{"compound": "MgSnAs2", "space_group": "I-42d", "system": "Ho on Mg's site, in the growth that favours it most", "method": "ML-r²SCAN+rVV10 with HSE06 band edges", "remark": "further charges may be stable", "defect formation energy with EF halfway between the VBM and CBM [eV]": 1.48}